Estimated by a model fitted to DFT

Compound; Method; Remark; Result
Ir (110) (Fm-3m) deposited on MgAl2Se4 (0001) (R-3m); ML-estimated r2SCAN+rVV10; this method failed a lab check: work of separation; ideal work of separation (W_sep) 1.14 J/m^2
Cmmm Ta5B6(010) on Pm-3m MgAu(111); ML-estimated r2SCAN+rVV10; -; ideal work of separation (W_sep) 2.9 J/m^2
P-3m1 ZrTe2(0001) on P21/m NbSe3(10-1); ML-estimated r2SCAN+rVV10; -; ideal work of separation (W_sep) 0.26 J/m^2
Fm-3m K2Te(111) on P63mc ZnO(11-20); ML-estimated r2SCAN+rVV10; -; ideal work of separation (W_sep) 0.55 J/m^2
Cu3Al (021) (Pmmn) deposited on CoSn2 (100) (I4/mcm); ML-estimated r2SCAN+rVV10; -; ideal work of separation (W_sep) 1.83 J/m^2
R-3 BaSnF6(11-20) on P-3m1 BaMg2Sb2(0001); ML-estimated r2SCAN+rVV10; -; ideal work of separation (W_sep) 0.6 J/m^2
Pmmn Ag3Sn(100) on Pnma PtSi(100); ML-estimated r2SCAN+rVV10; -; ideal work of separation (W_sep) 2.21 J/m^2
K3OI (100) (Pm-3m) deposited on BiGaO3 (001) (Pcca); ML-estimated r2SCAN+rVV10; -; ideal work of separation (W_sep) 1.49 J/m^2
Mg (0001)/YAlO3 (001) interface; ML-estimated r2SCAN+rVV10; this method failed a lab check: a work of adhesion's change between two substrates; separation work 1.05 J/m^2
CuAu (110) (P4/mmm) deposited on BaMg2Bi2 (0001) (P-3m1); ML-estimated r2SCAN+rVV10; this method failed a lab check: work of separation; ideal work of separation (W_sep) 1.5 J/m^2
P-3m1 Nd2O2Se(0001) on Pmn21 AgCd2GaS4(010); ML-estimated r2SCAN+rVV10; -; ideal work of separation (W_sep) 0.9 J/m^2
TmIn3 (100) (Pm-3m) deposited on Rb2PtS2 (001) (Immm); ML-estimated r2SCAN+rVV10; this method failed a lab check: work of separation; ideal work of separation (W_sep) 0.48 J/m^2
Ce (111)/C49-structured TiSi2 (010) interface; ML-estimated r2SCAN+rVV10; this method has passed no lab check, and failed one on pairs that react; separation work 2.75 J/m^2
Ho (0001) (P6_3/mmc) deposited on Ti3SiC2 (0001) (P6_3/mmc); ML-estimated r2SCAN+rVV10; -; ideal work of separation (W_sep) 3.77 J/m^2
CoSn (0001) (P6/mmm) deposited on Al (111) (Fm-3m); ML-estimated r2SCAN+rVV10; -; ideal work of separation (W_sep) 3.41 J/m^2
HgIn (01-12) (R-3m) deposited on TaSe3 (001) (P2_1/m); ML-estimated r2SCAN+rVV10; -; ideal work of separation (W_sep) 0.77 J/m^2
PaAs2 (001) (P4/nmm) deposited on CoPt (100) (P4/mmm); ML-estimated r2SCAN+rVV10; -; ideal work of separation (W_sep) 3.55 J/m^2
MoTe2 (0001) (P6_3/mmc) deposited on Ba2In2O5 (100) (Ima2); ML-estimated r2SCAN+rVV10; -; ideal work of separation (W_sep) 0.44 J/m^2
Pt2Si (101) (I4/mmm) deposited on CaSb2O6 (10-11) (P-31m); ML-estimated r2SCAN+rVV10; this method failed a lab check: work of separation; ideal work of separation (W_sep) 1.22 J/m^2
As (0001) (R-3m) deposited on GeS (100) (Pnma); ML-estimated r2SCAN+rVV10; this method failed a lab check: work of separation; ideal work of separation (W_sep) 0.35 J/m^2
HoTl (110) (Pm-3m) deposited on Mo2B (211) (I4/mcm); ML-estimated r2SCAN+rVV10; -; ideal work of separation (W_sep) 3.06 J/m^2
I4/mcm Ni2B(101) on Im-3m Li(100); ML-estimated r2SCAN+rVV10; -; ideal work of separation (W_sep) 2.72 J/m^2
ZrTe3 (001) (P2_1/m) deposited on NiAs (10-10) (P6_3/mmc); ML-estimated r2SCAN+rVV10; -; ideal work of separation (W_sep) 0.43 J/m^2
SrSn (001) (Cmcm) deposited on NbAs (101) (I4_1md); ML-estimated r2SCAN+rVV10; -; ideal work of separation (W_sep) 1.61 J/m^2